# Values estimated by a neural network for real and hypothetical materials (not simulated directly)

ML-optB86b-vdW run on Ac4Hf2Te12Se3 [P-3m1] finished: estimated E_gap = 0.00 eV